According to ML-r2SCAN+rVV10, Cs2AgBiCl6 in Fm-3m (remark: without LO-TO splitting) has a highest phonon wavenumber at q = 0 (without LO–TO splitting) of 274 cm^-1.
According to ML-r²SCAN, the (001) surface of LaCoCuGe$_{2}$ in I$\bar{4}$m2 has a surface energy σ of 1.31 J m-2.